ML estimates.

ML-r2SCAN+U run on Cs2KCeBr6 (Fm-3m) finished: ΔEf = -2.13 eV per atom